Estimates, from a fitted model

Columns: ML-estimated C12 [GPa]; ML-estimated formation energy [eV atom⁻¹]; ML-estimated thermal conductivity [W m⁻¹ K⁻¹]; ML-estimated atomic volume Ω [Å³]
Ta0.98W0.02 = 161, -0.03, 51, 18.04
Y3In15Cu3Rh4 = 61, -0.46, 29.4, 20.3
Ni0.296Zn0.444Fe0.18Mg0.08Al2O4 = 172, -3.0, 6.3, 9.54
EuPt3 = 114, -0.76, 14.5, 17.66
Ru3Ge = 195, -0.09, 16.5, 13.72
KCl0.61Br0.39 [#225] = 7.3, -2.2, 3.26, 32.9
MnAg3 = 88, 0.03, 60, 17.02
Zr(WS4)2 [#198] = 30.2, -0.79, 2.50, 26.7